| compound | method | remark | effective work function [eV] |
|---|---|---|---|
| Co3Ru on amorphous ZrO2 | ML-DFT-r2SCAN | a learned potential made the glass; this method failed a lab check | 4.4 |
| Y3Zr/HfO2 stack | ML-DFT-r2SCAN | a learned potential made the glass; this method failed a lab check | 3.3 |
| Ni3Sc/Al2O3 stack | ML-DFT-r2SCAN | a learned potential made the glass; this method failed a lab check | 4.0 |
| La3Mg/HfSiO4 stack, with 2 O/nm² at the interface | ML-DFT-r2SCAN | a learned potential made the glass; this method failed a lab check | 3.7 |
| crystalline Ta3Ni/Al2O3 stack | ML-DFT-r2SCAN | a learned potential made the glass; this method failed a lab check | 4.0 |
| Hf3Ba/Al2O3 stack, with 4.5 O/nm² at the interface | ML-DFT-r2SCAN | a learned potential made the glass; this method failed a lab check | 3.1 |
| largely disordered Pt3Sr/ZrO2 stack | ML-DFT-r2SCAN | a learned potential made the glass; this method failed a lab check | 4.2 |
| crystalline Mo3NbN4/ZrO2 stack | ML-DFT-r2SCAN | a learned potential made the glass; this method failed a lab check | 3.8 |